{"formula": "Al0.6875Ga0.3125As0.375Sb0.625/Zn0.25Cd0.1875Mg0.5625Se heterojunction, strained to In0.375Al0.625As (001)", "xc": "ML-HSE06+SOC", "remark": "this method failed a lab check", "hole barrier from the first layer into the second [eV]": 1.80}